These calculated values have been blurred a little, so none is exact.

Approximate r2SCAN+rVV10 with HSE06 band edges | I4/mmm SrGa4(112) on Fm-3m PbS(100) (remark: this method failed a lab check: a barrier's change between two metals on one substrate) | Schottky barrier to the conduction band | -0.54 eV
Q: What is the approximate r2SCAN with HSE06 band edges Schottky barrier to the conduction band for the ZnO(000-1)/Cd interface (remark: this method failed its lab check)? A: about 0.66 eV.
With approximate r2SCAN with hybrid band edges, the E<sub>c</sub>(Hf<sub>0.7</sub>Ga<sub>0.3</sub>O<sub>1.85</sub>) - E<sub>c</sub>(InGaP<sub>2</sub>) for amorphous Hf0.7Ga0.3O1.85 on InGaP2 (remark: a learned potential made the glass; this method failed its lab check) is 1.9 eV.
Going by approximate r2SCAN with HSE06 band edges, the Schottky barrier to the conduction band for the Ge(110)/Ti<sub>3</sub>Rh<sub>5</sub> interface (remark: this method failed its lab check) should be about 0.5 eV.
Within the approximate r2SCAN with HSE06 band edges approximation, the Schottky barrier to the conduction band for the ZnO(000-1)/RhPb interface (remark: this method failed its lab check) takes the value -0.17 eV.
For reference, the approximate r2SCAN with HSE06 band edges Schottky barrier to the conduction band for the SiGe(001)/HfOs interface (remark: this method failed its lab check) is 0.7 eV.
The approximate r2SCAN with HSE06 band edges functional places the Schottky barrier to the conduction band for the Si(110)/ScSn<sub>2</sub> interface (remark: this method failed its lab check) at 0.75 eV.
For ZrIr<sub>3</sub>(111)/trigonal GeO<sub>2</sub>(10-10) (remark: this method failed a lab check: a barrier's change between two metals on one substrate), the Schottky barrier to the conduction band expected from approximate r2SCAN+rVV10 with HSE06 band edges is about 1.4 eV.
With the approximate r2SCAN+rVV10 with HSE06 band edges functional, the Schottky barrier to the conduction band for Pm-3m AuZn(100) on I4/mmm Sr2TiO4(001) (remark: this method failed a lab check: a barrier's change between two metals on one substrate) works out to about 0.49 eV.
For reference, the approximate r2SCAN with HSE06 band edges Schottky barrier to the conduction band for the Si(111)/WSi<sub>2</sub> interface, with H segregated at the interface (remark: this method failed its lab check) is about 0.42 eV.
The approximate r2SCAN+rVV10 with HSE06 band edges value of the Schottky barrier to the conduction band for TiB(001)/SrCuAs(10-10) (remark: this method failed a lab check: a barrier's change between two metals on one substrate) is about 0.80 eV.
We report the approximate r2SCAN with HSE06 band edges Schottky barrier to the conduction band for the 3C-SiC(001)/Ti<sub>2</sub>Pd interface (remark: this method failed its lab check) as about -0.32 eV.
If approximate r2SCAN+rVV10 with HSE06 band edges is used for PtSi(011)/TiO<sub>2</sub>(101) [I4<sub>1</sub>/amd] (remark: this method failed a lab check: a barrier's change between two metals on one substrate), the resulting Schottky barrier to the conduction band is 0.11 eV.
According to approximate r2SCAN with HSE06 band edges, the Schottky barrier to the conduction band for the CdSe(000-1)/PtSn interface (remark: this method failed its lab check) equals 0.00 eV.
Result for P63/mmc La(0001) on P63/mmc MoS2(0001) (remark: this method failed a lab check: a barrier's change between two metals on one substrate), approximate r2SCAN+rVV10 with HSE06 band edges level, Schottky barrier to the conduction band: about 0.5 eV.
Note that the approximate r2SCAN with HSE06 band edges Schottky barrier to the conduction band for V2AlC on BeTe(001) (remark: this method failed its lab check) is about 1.99 eV.
